crystal, space group, theory, estimated bandgap energy [eV]
BaCa2Pd2, C2/m, ML-DFT (r2SCAN), 0.00